# Surrogate-model predictions for possibly hypothetical materials (not simulated directly)

C14 K11 N2 Nd1 O11 in #2 was studied in ML-r2SCAN+rVV10, where its ρ_calc equals 2.55 g/cm³.

Within ML-r2SCAN+U, Fe1 Ge1 S3 in #15 is found to have an energy distance to the next-lowest conduction band with the same spin orientation of 0.04 eV.

LiGa(IO3)4 in P-1 was studied in ML-r2SCAN+rVV10, where its energy separation ΔE to the next valence band equals 0.016 eV.

Al2 Ca1 Mg1 N2 O2 in #29 was studied in ML-r²SCAN, where its Frohlich coupling strength for holes equals 3.6.

Within ML-r2SCAN+rVV10 and r2SCAN, the strontium yttrium selenide SrY₂Se₄ in #74 is found to have an electron effective mass including polaronic renormalisation of 0.61 m0.

Within ML-r²SCAN, LaAlCrCo2Ni10 in Imma is found to have a R at the reflectance dip of 57.5 %.

Within ML-r2SCAN+U, the rubidium iron tin oxide RbFeSnO₆ in #149 is found to have a ΔE to next VB (same spin) of 0.049 eV.

the lithium yttrium scandium sulfide Li₂YScS₄ in #74 was studied in ML-HSE, where its estimated minimum direct band gap with spin-orbit coupling equals 2.60 eV.